Compound  Space group  Case  Method  Result
Ca11Fe2O14  P-3m1  at 300 K  ML-r²SCAN+U  isotopically pure lattice thermal conductivity 6.1 W/m·K
Ba2Ca4Zr3Sn6Te24  P3  evaluated at temperature T = 300 K  ML-r²SCAN+rVV10  isotopically pure lattice thermal conductivity 0.44 W/m·K
AgCdInSiP2S2  P-421m  temperature: 300  ML-r²SCAN  direction-averaged phonon thermal conductivity of the isotopically pure crystal at room temperature from the Boltzmann transport equation with r2SCAN 2.09 W/m·K
TlTaF6  Ia-3  -  ML-r²SCAN  direction-averaged phonon thermal conductivity of the isotopically pure crystal at room temperature from the Boltzmann transport equation with r2SCAN 0.48 W/m·K
lithium tetrabromoaluminate  I-4  evaluated at temperature T = 300 K  ML-r²SCAN+rVV10  isotopically pure lattice thermal conductivity 0.79 W/m·K
BaAl2S2Se2  Cccm  evaluated at temperature T = 300 K  ML-r²SCAN+rVV10  isotopically pure lattice thermal conductivity 3.17 W/m·K
Ba5Ru2O9Br2  P63/mmc  at 300 K  ML-r²SCAN  isotopically pure lattice thermal conductivity 1.20 W/m·K
Cu2(BS3)(SH)·H2S  P1  at 300 K  ML-r²SCAN+rVV10  isotopically pure lattice thermal conductivity 2.01 W/m·K
ScFe3O6  R3  -  ML-r²SCAN+rVV10  direction-averaged phonon thermal conductivity of the isotopically pure crystal at room temperature from the Boltzmann transport equation with r2SCAN 10.6 W/m·K
Ca2SiO4  C2221  temperature: 300  ML-r²SCAN  direction-averaged phonon thermal conductivity of the isotopically pure crystal at room temperature from the Boltzmann transport equation with r2SCAN 2.97 W/m·K
LiYMo6S8  P213  at 300 K  ML-r²SCAN+rVV10  isotopically pure lattice thermal conductivity 1.30 W/m·K
AcTi3CoBi4O15  P42nm  evaluated at temperature T = 300 K  ML-r²SCAN+U  isotopically pure lattice thermal conductivity 1.82 W/m·K
Li2CaMn4Cu2O12  P-4m2  evaluated at temperature T = 300 K  ML-r²SCAN+U  isotopically pure lattice thermal conductivity 8.2 W/m·K
tin(II) phosphite  P21/c  evaluated at temperature T = 300 K  ML-r²SCAN+U  isotopically pure lattice thermal conductivity 1.45 W/m·K
Ba2CaCu4O7  C2/c  evaluated at temperature T = 300 K  ML-r²SCAN  isotopically pure lattice thermal conductivity 3.9 W/m·K
Cs2AgAs  Cmcm  evaluated at temperature T = 300 K  ML-r²SCAN+rVV10  isotopically pure lattice thermal conductivity 0.73 W/m·K
Ca9Al4Cd3Se4S12Cl4  Pnma  at 300 K  ML-r²SCAN+rVV10  isotopically pure lattice thermal conductivity 1.09 W/m·K
RbMgSb  P4/nmm  temperature: 300  ML-r²SCAN  direction-averaged phonon thermal conductivity of the isotopically pure crystal at room temperature from the Boltzmann transport equation with r2SCAN 3.00 W/m·K
Ca5Ga6O14  Cmc21  evaluated at temperature T = 300 K  ML-r²SCAN  isotopically pure lattice thermal conductivity 2.23 W/m·K
CaZnSn2As4  I-4  -  ML-r²SCAN+rVV10  direction-averaged phonon thermal conductivity of the isotopically pure crystal at room temperature from the Boltzmann transport equation with r2SCAN 1.65 W/m·K
Mg2BeZnNi2O6  C2/m  evaluated at temperature T = 300 K  ML-r²SCAN  isotopically pure lattice thermal conductivity 13.1 W/m·K
LaLuSO6  C2/c  evaluated at temperature T = 300 K  ML-r²SCAN  isotopically pure lattice thermal conductivity 3.4 W/m·K
AgGa2AsSe2  Pm  temperature: 300  ML-r²SCAN+rVV10  direction-averaged phonon thermal conductivity of the isotopically pure crystal at room temperature from the Boltzmann transport equation with r2SCAN 1.63 W/m·K
PbMn2F6  P42/mnm  evaluated at temperature T = 300 K  ML-r²SCAN+U  isotopically pure lattice thermal conductivity 2.26 W/m·K
Sr3In2As4  Pnma  evaluated at temperature T = 300 K  ML-r²SCAN+rVV10  isotopically pure lattice thermal conductivity 1.48 W/m·K
Mg4P6N12S  I-43m  at 300 K  ML-r²SCAN  isotopically pure lattice thermal conductivity 38 W/m·K
ordered Cs2Cd1.5Zn1.5SiSe6  C2/c  temperature: 300  ML-r²SCAN  direction-averaged phonon thermal conductivity of the isotopically pure crystal at room temperature from the Boltzmann transport equation with r2SCAN 0.38 W/m·K
Na2InIrSn4  P21  temperature: 300  ML-r²SCAN  direction-averaged phonon thermal conductivity of the isotopically pure crystal at room temperature from the Boltzmann transport equation with r2SCAN 1.10 W/m·K
KTlIn2TeSe3  P4/mbm  -  ML-r²SCAN+rVV10  direction-averaged phonon thermal conductivity of the isotopically pure crystal at room temperature from the Boltzmann transport equation with r2SCAN 0.59 W/m·K
arsenic trisulfide  C2/m  evaluated at temperature T = 300 K  ML-r²SCAN+rVV10  isotopically pure lattice thermal conductivity 1.77 W/m·K
Ba12Ra6Hf2ZrS24  Fm-3m  -  ML-r²SCAN  direction-averaged phonon thermal conductivity of the isotopically pure crystal at room temperature from the Boltzmann transport equation with r2SCAN 1.80 W/m·K
ZrTi15S32  R-3m  -  ML-r²SCAN  direction-averaged phonon thermal conductivity of the isotopically pure crystal at room temperature from the Boltzmann transport equation with r2SCAN 3.11 W/m·K